These calculated values have been blurred a little, so none is exact.

Going by approximate r²SCAN+rVV10 with HSE06 band edges, the conduction band lineup (top layer measured from the bottom layer) for PbO on PbI2 should be 2.7 eV.
The approximate r²SCAN+rVV10 with HSE06 band edges result for the conduction band lineup (top layer measured from the bottom layer) of a MoSi₂N₄/GaS van der Waals heterostructure is about -0.33 eV.
With exchange and correlation described by approximate r²SCAN+rVV10 with HSE06 band edges, the conduction band lineup (top layer measured from the bottom layer) for a SiH/antimonene van der Waals heterostructure is 1.22 eV.
Estimated conduction band lineup (top layer measured from the bottom layer) for a MoₓW₁₋ₓTe₂ (x = 0.75)/InSe van der Waals heterostructure (approximate r²SCAN+rVV10 with HSE06 band edges): 0.39 eV.
The approximate r²SCAN+rVV10 with HSE06 band edges conduction band lineup (top layer measured from the bottom layer) for a GaS/WSe₂ van der Waals heterostructure is -0.1 eV.
The conduction band lineup (top layer measured from the bottom layer) obtained with approximate r²SCAN+rVV10 with HSE06 band edges for BN on WTeS is 3.78 eV.
With approximate r²SCAN+rVV10 with HSE06 band edges, the conduction band lineup (top layer measured from the bottom layer) for ZrSeS on PtSeS is -0.13 eV.
For a system consisting of WSi2N4 on SbI3, the approximate r²SCAN+rVV10 with HSE06 band edges conduction band lineup (top layer measured from the bottom layer) is about 0.82 eV.
For a BiTeI/MoS₂ van der Waals heterostructure, approximate r²SCAN+rVV10 with HSE06 band edges gives the conduction band lineup (top layer measured from the bottom layer) as about -1.22 eV.
At the approximate r²SCAN+rVV10 with HSE06 band edges level, the conduction band lineup (top layer measured from the bottom layer) for a GeSe/phosphorene van der Waals heterostructure is about 0.48 eV.
With the approximate r²SCAN+rVV10 with HSE06 band edges functional, the conduction band lineup (top layer measured from the bottom layer) for MgI2 on TiNBr works out to about 3.03 eV.
If approximate r²SCAN+rVV10 with HSE06 band edges is used for ZrNCl on In2Se3-oct, the resulting conduction band lineup (top layer measured from the bottom layer) is 0.70 eV.
With the approximate r²SCAN+rVV10 with HSE06 band edges functional, the conduction band lineup (top layer measured from the bottom layer) for SnO on GaS works out to 1.00 eV.
For a WS₂/HfS₃ van der Waals heterostructure, the approximate r²SCAN+rVV10 with HSE06 band edges conduction band lineup (top layer measured from the bottom layer) is about 0.55 eV.
Based on approximate r²SCAN+rVV10 with HSE06 band edges, the conduction band lineup (top layer measured from the bottom layer) for a MoₓW₁₋ₓS₂ (x = 0.5)/WSi₂N₄ van der Waals heterostructure is estimated at -1.58 eV.
Going by approximate r²SCAN+rVV10 with HSE06 band edges, the conduction band lineup (top layer measured from the bottom layer) for WSi2N4 on MoSi2N4 should be 0.93 eV.
Modelling a MoTeSe/MoₓW₁₋ₓTe₂ (x = 0.5) van der Waals heterostructure with approximate r²SCAN+rVV10 with HSE06 band edges, one finds that the conduction band lineup (top layer measured from the bottom layer) is about -0.8 eV.
